Estimates, from a fitted model

ML-estimated Young modulus [GPa]:
Er<sub>1.8</sub>Sm<sub>0.2</sub>Ni<sub>1.78</sub>In | 100
CoC<sub>3</sub>O<sub>4</sub> | 25
Ti<sub>2</sub>Ca<sub>3</sub>Al<sub>4</sub>N | 110
Ti0.38Mn0.62B | 410
CuPb<sub>5</sub>S<sub>4</sub>Cl<sub>4</sub>O<sub>12</sub> | 40
Mn<sub>0.46</sub>Pd<sub>0.54</sub> | 170
Ta0.74Cr0.26Si | 280
Ba0.92Ni4Sb1.26Sn10.74 | 100
TiNbCNi | 260
V0.3Ta0.7C (Fm-3m) | 500
V<sub>2</sub>CoC | 280
Er10Hf6S2O25 | 200
CaCo<sub>2</sub> (Fd-3m) | 100
Er0.667Yb0.667Lu0.6136Co0.0534Si2O7 | 190
Hf<sub>0.7</sub>Ti<sub>0.3</sub>C<sub>0.97</sub> | 440
HgSi<sub>2</sub> | 80
Nb<sub>4</sub>Fe<sub>4</sub>Si<sub>7</sub> | 320
NdB<sub>2</sub> | 260
La<sub>0.2</sub>Ho<sub>2.8</sub>NbO<sub>7</sub> | 200
Y5Si1.05Ge1.95 | 130
Ba<sub>6</sub>Sc<sub>7</sub>P<sub>3</sub>S<sub>24</sub> | 64
Co4Ge3.5Sb8.5 | 130
Gd0.3Sm0.7Mn2Ge2 | 140
Na<sub>4</sub>Ga<sub>3</sub>Si<sub>3</sub>IO<sub>12</sub> | 68